Surrogate-model predictions

surrogate r²SCAN+rVV10 predicts that bcc K (110) grown on rhombohedral Ga2O3 (01-12) (remark: this method failed a lab check: work of separation) has an ideal work of separation of 0.9 J/m^2.

surrogate r²SCAN+rVV10 gives C49 ZrSi2 (001) grown on hexagonal Pd2Ge (11-21) an ideal work of separation of 2.9 J/m^2.

surrogate r²SCAN+rVV10 predicts that fcc Cu (100) grown on orthorhombic Y3Ge5 (010) has an ideal work of separation of 2.2 J/m^2.

surrogate r²SCAN+rVV10 predicts that MAX-phase Ti2AlN (0001) grown on rhombohedral LaCuO3 (11-20) has an ideal work of separation of 7.3 J/m^2.

surrogate r²SCAN+rVV10 gives trigonal BeF2 (10-11) grown on cubic CdTe (110) an ideal work of separation of 0.5 J/m^2.

surrogate r²SCAN+rVV10 predicts that I4/mcm Ta2B(101) on I4/mmm Mn3Ga(001) has an ideal work of separation of 3.9 J/m^2.

surrogate r²SCAN+rVV10 gives chalcopyrite MgGeAs2 (110) grown on cubic KZnF3 (110) an ideal work of separation of 1 J/m^2.

surrogate r²SCAN+rVV10 gives cubic BP (110) grown on rhombohedral CaMgC2O6 (10-11) an ideal work of separation of 0.4 J/m^2.

surrogate r²SCAN+rVV10 predicts that hexagonal LiPd (0001) grown on rhombohedral Bi2Te2Se (0001) (remark: this method failed a lab check: work of separation) has an ideal work of separation of 1.3 J/m^2.

surrogate r²SCAN+rVV10 gives α-Ti2Se (110) grown on fcc Ac (111) an ideal work of separation of 2.1 J/m^2.

surrogate r²SCAN+rVV10 gives hexagonal K3Sb (0001) grown on cubic RbI (100) an ideal work of separation of 0.2 J/m^2.

surrogate r²SCAN+rVV10 predicts that cubic Ca (111) grown on AlB2-type YSi2 (11-20) has an ideal work of separation of 1.8 J/m^2.

surrogate r²SCAN+rVV10 predicts that Pm-3m TbMg(110) on P213 RhSi(110) has an ideal work of separation of 2.9 J/m^2.

surrogate r²SCAN+rVV10 gives hexagonal NbN (10-11) grown on trigonal BaMg2Bi2 (10-11) (remark: this method failed a lab check: work of separation) an ideal work of separation of 1.6 J/m^2.

surrogate r²SCAN+rVV10 predicts that Al (001)/Y2Si2O7 (110) (remark: this method failed a lab check: a work of adhesion's change between two substrates) has an ideal work of separation of 0.9 J/m^2.

surrogate r²SCAN+rVV10 predicts that hexagonal Zr (10-10) grown on tetragonal Ca3BN3 (110) (remark: this method failed a lab check: work of separation) has an ideal work of separation of 2.1 J/m^2.

surrogate r²SCAN+rVV10 gives tetragonal NbP (101) grown on L10 NbIr (100) an ideal work of separation of 4.3 J/m^2.

surrogate r²SCAN+rVV10 predicts that Ti (0001)/V-ended VB2 (0001) (remark: this method has passed no lab check, and failed one on pairs that react) has an ideal work of separation of 5 J/m^2.

surrogate r²SCAN+rVV10 gives Tl (0001)/HfSi2 (101) (remark: this method has passed no lab check, and failed one on pairs that react) an ideal work of separation of 1.3 J/m^2.

surrogate r²SCAN+rVV10 gives cubic YH2 (111) grown on TiSi2 (010) [Fddd] an ideal work of separation of 1.8 J/m^2.

surrogate r²SCAN+rVV10 gives fcc Co (110) grown on cubic Sc2O3 (110) (remark: this method failed a lab check: work of separation) an ideal work of separation of 2 J/m^2.

surrogate r²SCAN+rVV10 predicts that rhombohedral Ni3S2 (10-11) grown on tetragonal SrHCl (001) (remark: this method failed a lab check: work of separation) has an ideal work of separation of 0.7 J/m^2.

surrogate r²SCAN+rVV10 gives Fd-3m ZnGa2O4(100) on R-3m LaCuO2(01-12) an ideal work of separation of 1.6 J/m^2.

surrogate r²SCAN+rVV10 predicts that hexagonal MoN (10-10) grown on monoclinic HfTe3 (001) has an ideal work of separation of 1.2 J/m^2.

surrogate r²SCAN+rVV10 gives monoclinic Co2Al9 (101) grown on cubic Rb2Te (111) (remark: this method failed a lab check: work of separation) an ideal work of separation of 0.6 J/m^2.

surrogate r²SCAN+rVV10 gives trigonal V6C5 (0001) grown on cubic GaSb (111)A (remark: this method failed a lab check: work of separation) an ideal work of separation of 1.8 J/m^2.

surrogate r²SCAN+rVV10 gives cubic ThN (100) grown on 1T'-MoTe2 (001) an ideal work of separation of 1.4 J/m^2.

surrogate r²SCAN+rVV10 predicts that rutile RuO2 (100) grown on fcc Pb (111) has an ideal work of separation of 1.2 J/m^2.

surrogate r²SCAN+rVV10 gives tetragonal Nb5Te4 (100) grown on fcc Cu (110) an ideal work of separation of 0.8 J/m^2.

surrogate r²SCAN+rVV10 predicts that cubic Ir (111) grown on orthorhombic ZrSi (001) has an ideal work of separation of 4.6 J/m^2.

surrogate r²SCAN+rVV10 predicts that cubic YPd3 (111) grown on hexagonal Ru (0001) has an ideal work of separation of 3.7 J/m^2.

surrogate r²SCAN+rVV10 predicts that tetragonal Ta5Ge3 (110) grown on cubic ScPtSb (110) (remark: this method failed a lab check: work of separation) has an ideal work of separation of 2.9 J/m^2.